According to ML-r2SCAN+rVV10 with HSE06 band edges, a silver self-interstitial (Ag_i) in TlAgSe (space group Pnma, no. 62) (under the most favorable growth conditions for the defect) (remark: further charges may be stable) has a formation energy for EF in the middle of the band gap of 0.68 eV.
According to ML-r²SCAN, K2MoO3(SO4) (space group Cc) has a static dielectric constant of 6.9.
According to ML-HSE06, the (010) surface of AgCd2GaS4 (space group Pmn21) (from the bulk band edges) has a valence band maximum below the vacuum level of 6.59 eV.
According to ML-r2SCAN+rVV10, Li2HgCl4 (space group P-42m, no. 111) has an average electron effective mass of 0.57 m_0.
According to ML-r²SCAN, PtGa2 on AlN(000-1) has an interfacial energy of 1.88 J/m^2.
According to ML-r2SCAN+rVV10 with HSE06 band edges, O on Sb's site in Ca2AuSb (space group Fm-3m) (in the growth that favours it most) (remark: further charges may be stable) has a formation energy for EF in the middle of the band gap of 2.59 eV.
According to ML-HSE06+SOC, In0.25Ga0.75N/ZnO on AlN(0001) (remark: this method failed a lab check) has a valence band offset (In0.25Ga0.75N relative to ZnO) of 0.21 eV.
According to ML-r²SCAN, Zn8Ga15SbO32 (space group R-3m, no. 166) (temperature: 300) has a mean κ_lat at 300 K with no phonon–isotope scattering (r2SCAN phonon BTE) of 10.2 W/(m K).
At the ML-r²SCAN level, Sc8Te (space group I4/mmm, no. 139) shows a shear modulus of elasticity of 30.6 GPa.
According to ML-r2SCAN+rVV10, Na3Ca3InP4 (space group P63mc, no. 186) has a mh of 0.56 m_0.
According to ML-r²SCAN, V11Si8 (space group Pnma, no. 62) has an unscreened plasma frequency of 1.53 eV.
According to ML-r2SCAN and r2SCAN+rVV10, BaAgSeF (space group P4/nmm, no. 129) has an ion-clamped dielectric constant of 5.15.
At the ML-RPBE level, the (111) facet of CoNi3 (space group Pm-3m, no. 221) shows a S adsorption energy (RPBE) of -1.58 eV.
According to ML-r2SCAN+rVV10, orthorhombic Zn2SnO4(010) [spinel (110)] with an orthorhombic Zr3AlN(010) overlayer (remark: this method failed a lab check) has an interfacial work of separation of 4.85 J/m^2.
According to ML-r²SCAN, Zr3Ta8C7 (space group P-3m1, no. 164) has a formation energy from the elements of -0.80 eV/atom.
According to ML-r2SCAN+rVV10, Fm-3m ZrN(100) on P42/mnm RuO2(100) (remark: this method failed a lab check) has an interfacial work of separation of 3.58 J/m^2.
According to ML-r2SCAN+U, TlMnP3O9 (space group Pnma, no. 62) has a shear modulus of elasticity of 22.5 GPa.
At the ML-HSE06+SOC level, Si0.9375Ge0.03125Sn0.03125/Si0.75Ge0.25 on Si(110) (remark: this method failed a lab check) shows a valence band offset (Si0.9375Ge0.03125Sn0.03125 relative to Si0.75Ge0.25) of -0.10 eV.
At the ML-r²SCAN level, a Ti3Co gate on amorphous ZrO2, with 2 O/nm² at the interface (remark: a learned potential made the glass; this method failed a lab check) shows a gate electrode EWF of 3.66 eV.
At the ML-r²SCAN level, Ta8ZnFeBi2 (space group I422) shows an incompressibility of 176 GPa.
At the ML-r2SCAN+rVV10 level, amorphous Zn55Ge29W16 oxide (remark: a learned potential made the glass) shows a density (d) of 5.48 g cm⁻³.
According to ML-DD-RSH-CAM, tantalum on the hafnium site (TaHf) in In2Hf2O7 (space group C2/m, no. 12) (remark: further charges may be stable) has a charge-state transition level (+1/0) referenced to the VBM of 5.90 eV.
According to ML-HSE06, In2SiF6 (space group Fmmm, no. 69) has a predicted band gap of 2.99 eV.
According to an ML model of a dielectric-dependent hybrid+SOC, β-Al1.5In0.25Ga0.25O3/β-In0.5Ga1.5O3 on β-Al0.25Ga1.75O3(−201) (remark: this method failed a lab check) has a valence band offset (β-Al1.5In0.25Ga0.25O3 relative to β-In0.5Ga1.5O3) of -0.53 eV.
According to ML-r²SCAN, Tb2Ni6InAl9 (space group P6/mmm, no. 191) has an electron-phonon resistivity at 300 K of 14.8 μΩ·cm.
At the ML-r²SCAN level, O in Ni at 500 K shows an intergranular segregation free energy of -1.32 eV.
According to ML-r2SCAN+U, LiNb2Cr3S2O17 (space group P3, no. 143) has a formation energy from the elements of -2.25 eV/atom.
At the ML-r²SCAN level, the CdTe(001)/ZrNi interface shows an interfacial energy of 0.23 J/m^2.
According to ML-r2SCAN+rVV10, LaAgSe2 (space group R-3m) has a predicted band gap of 2.04 eV.
According to ML-r2SCAN+rVV10, amorphous Se45Mo33Y22 oxide (remark: a learned potential made the glass) has a modulus of elasticity in tension of 45.9 GPa.
According to ML-r²SCAN, a neutral sulfur-site vacancy (VS) in Co3MnSnS2 (space group R-3m, no. 166) (sulfur chemical potential at its upper limit) has an E_f of 2.94 eV.
According to ML-r2SCAN+rVV10, InBS3 (space group C2/c, no. 15) has a predicted band gap of 1.80 eV.